According to ML-r2SCAN, CuBeAlSe3 (space group #8) has a Pugh ratio (K/G) of 2.00.